ML-r²SCAN predicts that Zr₂NbRh in P4/mmm has a lowest of the three principal unscreened plasma energies of 3.9 eV. ML-r²SCAN gives In7Fe2S2 in Imm2 a lowest of the three principal unscreened plasma energies of 1.7 eV. ML-r²SCAN predicts that Lu₇Ni₂Te₂ in Imm2 has a lowest of the three principal unscreened plasma energies of 0.9 eV. ML-r²SCAN gives BaCa₃Sc₂Ir₆ in P4/mmm a lowest of the three principal unscreened plasma energies of 4.4 eV.